Estimates for ideal, clean interfaces

ML-estimated r2SCAN+rVV10 predicts that cubic PdCu3(111) on top of orthorhombic Ga(001) has an interface separation energy of 2.61 J m-2.
ML-estimated r2SCAN+rVV10 gives tetragonal W5Si3(100) on top of cubic OsSi(100) (remark: this method failed a lab check: work of separation) an interface separation energy of 4.08 J m-2.
ML-estimated r2SCAN+rVV10 gives trigonal PtSe2(0001) on top of tetragonal NbGa3(001) an interface separation energy of 1.18 J m-2.
ML-estimated r2SCAN+rVV10 predicts that P63/mmc InGaO3(10-12) on Fm-3m Mg2Ge(110) has an interface separation energy of 1.81 J m-2.
ML-estimated r2SCAN+rVV10 predicts that Pnma SrZrO3(001) on R-3m LiCoO2(10-14) has an interface separation energy of 1.28 J m-2.
ML-estimated r2SCAN+rVV10 gives AgMg(110) on top of TaN(10−10) (tungsten carbide type) (remark: this method has passed no lab check, and failed one on pairs that react) a work of interfacial separation per unit area of 1.68 J m-2.
ML-estimated r2SCAN+rVV10 gives cubic MgAg(110) on top of cubic LaMg3(111) an interface separation energy of 1.81 J m-2.
ML-estimated r2SCAN+rVV10 gives cubic CoSi(110) on top of rhombohedral Ni3Se2(01-12) an interface separation energy of 2.44 J m-2.
ML-estimated r2SCAN+rVV10 predicts that rhombohedral RbTmO2(0001) on top of cubic SrF2(110) has an interface separation energy of 0.26 J m-2.
ML-estimated r2SCAN+rVV10 gives cubic PdAs2(110) on top of tetragonal Sn(101) an interface separation energy of 1.51 J m-2.
ML-estimated r2SCAN+rVV10 predicts that P63mc MoN(10-11) on Pnma Ir2Si(001) has an interface separation energy of 3.35 J m-2.
ML-estimated r2SCAN+rVV10 predicts that cubic ScPd3(100) on top of hexagonal Zr(0001) has an interface separation energy of 4.59 J m-2.